Approximate values: calculated results with some random noise added.

If you need the strongest segregation energy for Cu solute in Mo at 400 K, approximate r2SCAN gives -1.4 eV.
Approximate r2SCAN predicts the strongest segregation energy for Mo in hcp Co at 450 K to be about -0.39 eV.
The approximate r2SCAN strongest segregation energy for Re solute in Ag at 500 K is -0.1 eV.
For the strongest segregation energy for B solute in Mo at 600 K, the approximate r2SCAN value is -4.4 eV.
Applied to Zr in an hcp Co matrix (T = 400 K), approximate r2SCAN gives the strongest segregation energy as about -0.90 eV.
The approximate r2SCAN value of the strongest segregation energy for S solute in Ta at 450 K is about -3.26 eV.
Result for O in an hcp Co matrix (T = 450 K), approximate r2SCAN level, strongest segregation energy: -0.31 eV.
